Provenance: each value below was estimated by a machine-learned model emulating the named method, and none was calculated or measured. Some random noise has been added.

The ML-HSE functional places the binding energy E_b for neutral pair from neutral constituents (energy released on pairing) for a Sb atom occupying a Ge lattice site adjacent to Ni at an interstitial site in zinc-blende Si0.5Ge0.5 (F-43m, an ordered alloy) at 0.1 eV.
The table lists the ML-HSE trapping energy (energy released when the neutral cluster binds one more neutral interstitial) for diamond cubic Si (Fd-3m) containing one Li atom in an interstitial position attached to a single In3V defect as about 0.70 eV.
Q: What is the ML-HSE binding energy (positive if they attract) (between neutral defects) for Zr on Ge's site next to interstitial C in zinc-blende SiGe (F-43m, an ordered alloy)? A: 2.4 eV.
As for a pair made of interstitial sodium and nickel on the silicon site (Na_i–Ni_Si) in zinc-blende Si0.5Ge0.5 (an ordered alloy), the binding energy (positive if they attract) (between neutral defects) with ML-HSE comes out at 1.7 eV.
Modelling the complex formed when interstitial Hf joins the dopant-decorated vacancy Zn4V in Si (silicon) (remark: all defects neutral) with ML-HSE, one finds that the incremental interstitial binding energy is about 2.6 eV.
In ML-HSE, the pairing energy (neutral pair from neutral constituents, positive = bound) associated with fluorine at the germanium position complexed with indium at the silicon position in zinc-blende SiGe (an ordered alloy) is about 2.28 eV.
According to ML-HSE, the E_bind for neutral pair from neutral constituents (positive means attraction) for In_Si–N_Si in zinc blende SiGe (an ordered alloy) equals 1.4 eV.
For a single Cu interstitial trapped by a vacancy whose nearest neighbours include four N in diamond cubic Si (Fd-3m), the sequential binding energy (energy with which the preformed neutral cluster holds one further neutral interstitial) expected from ML-HSE is 0.7 eV.
What does ML-HSE give for the attachment energy (one extra neutral interstitial joining a neutral cluster, positive if bound) of one S atom in an interstitial position bound to a monovacancy with four Mg substituted in its first shell in Ge? 5.6 eV.
In ML-HSE, the incremental interstitial binding energy associated with the defect in Si made by adding Cr at an interstitial site to the vacancy-dopant cluster P3V (remark: all defects neutral) is 2.43 eV.
The binding energy (energy released on pairing) for neutral pair from neutral constituents that ML-HSE assigns to the zirconium-vacancy pair (ZrGe–VSi) in zinc-blende Si$_{0.5}$Ge$_{0.5}$ (F$\bar{4}$3m, no. 216, compositionally ordered alloy) is 2.88 eV.
